Values estimated by a neural network for real and hypothetical materials:

[ML-r2SCAN] As2Ca2CuO8 (space group #12), T/K = 300: monoisotopic lattice thermal conductivity = 2.83 W m⁻¹ K⁻¹
[ML-r2SCAN] CrGa2InTe6 (space group #15), T/K = 300: monoisotopic lattice thermal conductivity = 1.56 W m⁻¹ K⁻¹
[ML-r²SCAN+rVV10] BaP2Se6 (space group #146), T/K = 300: monoisotopic lattice thermal conductivity = 0.44 W m⁻¹ K⁻¹
[ML-r²SCAN+U] FeLi2O2 (space group #72), T/K = 300: monoisotopic lattice thermal conductivity = 8.0 W m⁻¹ K⁻¹
[ML-r²SCAN+rVV10] Au8S6Sn (space group #33): average lattice thermal conductivity κL at 300 K without isotope scattering (Boltzmann transport equation, r2SCAN) = 0.66 W m⁻¹ K⁻¹
[ML-r2SCAN] As6O25Si5 (space group #15), temperature: 300: average lattice thermal conductivity κL at 300 K without isotope scattering (Boltzmann transport equation, r2SCAN) = 4.0 W m⁻¹ K⁻¹
[ML-r2SCAN] Gd11Bi5O24 (space group C2), at 300 K: monoisotopic lattice thermal conductivity = 2.45 W m⁻¹ K⁻¹
[ML-r2SCAN] Ru2AgSnP7 (space group P-1): average lattice thermal conductivity κL at 300 K without isotope scattering (Boltzmann transport equation, r2SCAN) = 6.8 W m⁻¹ K⁻¹
[ML-r²SCAN+U] Co4NiO16Ti3Yb (space group #2), T/K = 300: monoisotopic lattice thermal conductivity = 8.4 W m⁻¹ K⁻¹
[ML-r2SCAN] Li2Mn3O10Si3 (space group #15), T/K = 300: monoisotopic lattice thermal conductivity = 2.98 W m⁻¹ K⁻¹
[ML-r2SCAN] N2S2Sn (space group #12), T/K = 300: monoisotopic lattice thermal conductivity = 5.7 W m⁻¹ K⁻¹
[ML-r2SCAN] O3U (space group #2): average lattice thermal conductivity κL at 300 K without isotope scattering (Boltzmann transport equation, r2SCAN) = 4.8 W m⁻¹ K⁻¹
[ML-r2SCAN] MgO5Te2 (space group #60): average lattice thermal conductivity κL at 300 K without isotope scattering (Boltzmann transport equation, r2SCAN) = 2.71 W m⁻¹ K⁻¹
[ML-r²SCAN+rVV10] FeK3O3 (space group #14), T/K = 300: monoisotopic lattice thermal conductivity = 1.30 W m⁻¹ K⁻¹
[ML-r2SCAN] InKPSb3 (space group #11): average lattice thermal conductivity κL at 300 K without isotope scattering (Boltzmann transport equation, r2SCAN) = 1.79 W m⁻¹ K⁻¹
[ML-r2SCAN] Co2O16Zr7 (space group #148), temperature: 300: average lattice thermal conductivity κL at 300 K without isotope scattering (Boltzmann transport equation, r2SCAN) = 3.7 W m⁻¹ K⁻¹
[ML-r2SCAN] Ba2CdO2SeTeZn (space group #1), T/K = 300: monoisotopic lattice thermal conductivity = 1.73 W m⁻¹ K⁻¹
[ML-r2SCAN] Mg3O6Te (space group #148), T/K = 300: monoisotopic lattice thermal conductivity = 8.2 W m⁻¹ K⁻¹
[ML-r²SCAN+rVV10] GeIn2Te (space group #2): average lattice thermal conductivity κL at 300 K without isotope scattering (Boltzmann transport equation, r2SCAN) = 3.02 W m⁻¹ K⁻¹
[ML-r²SCAN+U] Na2LiMnF5 (space group Ima2), at 300 K: monoisotopic lattice thermal conductivity = 1.62 W m⁻¹ K⁻¹
[ML-r2SCAN] AgMn2InTe4 (space group I-42m), at 300 K: monoisotopic lattice thermal conductivity = 2.53 W m⁻¹ K⁻¹
[ML-r2SCAN] HoLaO4SiTe (space group #57), T/K = 300: monoisotopic lattice thermal conductivity = 2.44 W m⁻¹ K⁻¹
[ML-r2SCAN] B4Cu3Hf3Pb2Sc3Se20 (space group #14), T/K = 300: monoisotopic lattice thermal conductivity = 0.57 W m⁻¹ K⁻¹
[ML-r²SCAN+rVV10] AcFrMnSe3 (space group #63), T/K = 300: monoisotopic lattice thermal conductivity = 1.06 W m⁻¹ K⁻¹
[ML-r2SCAN] AlK2NaP2 (space group #72): average lattice thermal conductivity κL at 300 K without isotope scattering (Boltzmann transport equation, r2SCAN) = 2.95 W m⁻¹ K⁻¹
[ML-r²SCAN+rVV10] Ce2LaRb3S6 (space group #12), T/K = 300: monoisotopic lattice thermal conductivity = 2.84 W m⁻¹ K⁻¹
[ML-r2SCAN] B2MgO6Sn (space group #148), T/K = 300: monoisotopic lattice thermal conductivity = 16.4 W m⁻¹ K⁻¹
[ML-r2SCAN] Ca3F3O2S (space group #12), T/K = 300: monoisotopic lattice thermal conductivity = 3.7 W m⁻¹ K⁻¹
[ML-r2SCAN] Ba2F26Zn3Zr4 (space group #2), T/K = 300: monoisotopic lattice thermal conductivity = 1.11 W m⁻¹ K⁻¹
[ML-r²SCAN+rVV10] LaPu2Te6Tl3 (space group #1), T/K = 300: monoisotopic lattice thermal conductivity = 0.63 W m⁻¹ K⁻¹
[ML-r2SCAN] BBeO4Sc (space group #24): average lattice thermal conductivity κL at 300 K without isotope scattering (Boltzmann transport equation, r2SCAN) = 15.1 W m⁻¹ K⁻¹
[ML-r²SCAN+rVV10] C12H34B12N4 (space group #2): average lattice thermal conductivity κL at 300 K without isotope scattering (Boltzmann transport equation, r2SCAN) = 1.43 W m⁻¹ K⁻¹